Task: estimate the ML-DFT (r2SCAN) result for Hg and Mg on each other's sites in MgHgS2 [R3m] (charge: 0).
Answer: antisite pair formation energy (nearby sites) -0.1 eV

Task: estimate the ML-DFT (r2SCAN) result for the Al–Pt antisite pair in Al1 Pt1 [Pm-3m, cubic] (charge: 0).
Answer: antisite pair formation energy (nearby sites) 2.3 eV

Q: What does ML-DFT (r2SCAN) give for the N–Sr antisite pair in N1 S4 Sr2 [P21/c, monoclinic] (charge: 0)?
A: The antisite pair formation energy (nearby sites) is 4.4 eV.

Q: What does ML-r2SCAN+rVV10 give for S and Ge on each other's sites in GeS2 [P-3m1] (charge: 0)?
A: The antisite pair formation energy (nearby sites) is 3.4 eV.

Task: estimate the ML-DFT (r2SCAN) result for the Al–Sn antisite pair in Al1 Nb5 Sn2 [I4/mcm, tetragonal] (charge: 0).
Answer: antisite pair formation energy (nearby sites) 0.4 eV

Task: estimate the ML-DFT (r2SCAN) result for the Ge–In antisite pair in Ge1 In1 Pd2 [P21/m, monoclinic] (charge: 0).
Answer: antisite pair formation energy (nearby sites) 0.4 eV

Task: estimate the ML-r2SCAN+rVV10 result for the F–O antisite pair in F3 O1 Sb1 [P21/c, monoclinic] (charge: 0).
Answer: antisite pair formation energy (nearby sites) 0.8 eV

Q: What does ML-r2SCAN+rVV10 give for the As–Ba antisite pair in tribarium diarsenide [R-3c, rhombohedral] (charge: 0)?
A: The antisite pair formation energy (nearby sites) is 5.0 eV.

Task: estimate the ML-DFT (r2SCAN) result for the Ce–N antisite pair in Ce1 Mg1 N2 [R-3m, rhombohedral] (charge: 0).
Answer: antisite pair formation energy (nearby sites) 8.6 eV

Task: estimate the ML-DFT (r2SCAN) result for the Ca–Mo antisite pair in Ca3 Mo1 O6 [P21/c, monoclinic] (charge: 0).
Answer: antisite pair formation energy (nearby sites) 3.8 eV

Q: What does ML-r2SCAN+U give for the Co–O antisite pair in Co2 O6 Sr3 [C2/c, monoclinic] (charge: 0)?
A: The antisite pair formation energy (nearby sites) is 5.5 eV.

Task: estimate the ML-DFT (r2SCAN) result for the Ir–Fe antisite pair in Fe1 Ir6 Sr2 [Cmmm, orthorhombic] (charge: 0).
Answer: antisite pair formation energy (nearby sites) 0.2 eV

Task: estimate the ML-DFT (r2SCAN) result for the Co–Au antisite pair in Au1 Co7 [Fm-3m, cubic] (charge: 0).
Answer: antisite pair formation energy (nearby sites) -0.1 eV

Q: What does ML-DFT (r2SCAN) give for Cd and Mg on each other's sites in Cd4MgS5 [R3m] (charge: 0)?
A: The antisite pair formation energy (nearby sites) is -0.1 eV.

Task: estimate the ML-DFT (r2SCAN) result for the Ge–Ti antisite pair in Ca1 Ge3 O9 Ti1 [P-6c2, hexagonal] (charge: 0).
Answer: antisite pair formation energy (nearby sites) 0.3 eV

Task: estimate the ML-DFT (r2SCAN) result for Mg and Y on each other's sites in YMg2 [P6/mmm] (charge: 0).
Answer: antisite pair formation energy (nearby sites) 0.9 eV

Task: estimate the ML-DFT (r2SCAN) result for Te and Pr on each other's sites in Pr2TeO6 [P212121] (charge: 0).
Answer: antisite pair formation energy (nearby sites) 3.0 eV

Task: estimate the ML-DFT (r2SCAN) result for Ba and Ag on each other's sites in Ba2Ag3In5 [P-4m2] (charge: 0).
Answer: antisite pair formation energy (nearby sites) 1.8 eV

Task: estimate the ML-DFT (r2SCAN) result for the La–Zn antisite pair in Ba1 La1 Zn2 [P4/mmm, tetragonal] (charge: 0).
Answer: antisite pair formation energy (nearby sites) 1.6 eV

Task: estimate the ML-DFT (r2SCAN) result for the Ni–Ga antisite pair in Ga4 Ni3 O9 [Cmm2, orthorhombic] (charge: 0).
Answer: antisite pair formation energy (nearby sites) 0.5 eV

Q: What does ML-DFT (r2SCAN) give for Sr and Th on each other's sites in SrTh31 [Pm-3m] (charge: 0)?
A: The antisite pair formation energy (nearby sites) is -0.2 eV.

Task: estimate the ML-DFT (r2SCAN) result for Ba and Zn on each other's sites in BaZnF4 [I41/a] (charge: 0).
Answer: antisite pair formation energy (nearby sites) 2.0 eV

Task: estimate the ML-r2SCAN+U result for the Mn–Ge antisite pair in Ge2 Mn1 O5 [Pbcn, orthorhombic] (charge: 0).
Answer: antisite pair formation energy (nearby sites) 1.4 eV

Q: What does ML-r2SCAN+rVV10 give for the Se–Hf antisite pair in Au1 Cu1 Hf2 In2 Se6 [P-1, triclinic] (charge: 0)?
A: The antisite pair formation energy (nearby sites) is 4.4 eV.

Task: estimate the ML-DFT (r2SCAN) result for the Mg–Ge antisite pair in Ge1 Mg1 S3 [Pnma, orthorhombic] (charge: 0).
Answer: antisite pair formation energy (nearby sites) 1.8 eV

Task: estimate the ML-DFT (r2SCAN) result for the As–Ti antisite pair in As1 C8 Ti7 [Fm-3m, cubic] (charge: 0).
Answer: antisite pair formation energy (nearby sites) 4.3 eV

Task: estimate the ML-DFT (r2SCAN) result for the In–Y antisite pair in In3 Y5 [I4/mcm, tetragonal] (charge: 0).
Answer: antisite pair formation energy (nearby sites) 1.8 eV

Task: estimate the ML-DFT (r2SCAN) result for the I–S antisite pair in I5 S4 [I4/m, tetragonal] (charge: 0).
Answer: antisite pair formation energy (nearby sites) 1.6 eV

Task: estimate the ML-DFT (r2SCAN) result for the Bi–Al antisite pair in Al1 Bi1 O3 [Pcca, orthorhombic] (charge: 0).
Answer: antisite pair formation energy (nearby sites) 2.2 eV

Task: estimate the ML-DFT (r2SCAN) result for the Sn–Ga antisite pair in Ga2 Mn2 Sn1 [C2/m, monoclinic] (charge: 0).
Answer: antisite pair formation energy (nearby sites) 0.2 eV

Task: estimate the ML-DFT (r2SCAN) result for Mn and As on each other's sites in ZrMnAs2 [Immm] (charge: 0).
Answer: antisite pair formation energy (nearby sites) 3.2 eV

Q: What does ML-DFT (r2SCAN) give for the Mg–V antisite pair in Mg2 N1 O7 V1 [Cm, monoclinic] (charge: 0)?
A: The antisite pair formation energy (nearby sites) is 4.3 eV.